Pu2WBr2 in #139 by ML-r²SCAN -> predicted bandgap energy 0.00 eV